Provenance: each value below was estimated by a machine-learned model emulating the named method, and none was calculated or measured. Some random noise has been added.

When a vacancy whose nearest neighbours include one Se and two Sb in silicon (remark: all defects neutral) is treated with estimated HSE06, the cumulative binding energy is 5.9 eV.
If estimated HSE06 is used for Si containing the Cr_i defect attached to the B3V complex, the resulting attachment energy (one extra neutral interstitial joining a neutral cluster, positive if bound) is 2.8 eV.
The energy of segregation (dopant at the optimal interface site minus dopant in the semiconductor) obtained with estimated r2SCAN for In on a host lattice site at the interface of Si(110) with an overlayer of Sr5Ge3 (remark: an idealized interface) is -2.0 eV.
System: HfSiO4(100) (zircon structure) covered first with 6.4e14 Cr atoms per square centimetre and then with Ni(111) (remark: not checked against measurements); functional: estimated r2SCAN; separation energy per unit area (after relaxation, impurity kept on the side that minimizes the energy): 0.78 J/m².
Checked the estimated r2SCAN relaxed work of adhesion for Bi(0001) on Ti-ended aluminium diboride-type TiB2(0001) with O impurities at 8.7e14 cm⁻² between them (remark: not checked against measurements) and got 0.2 J/m².
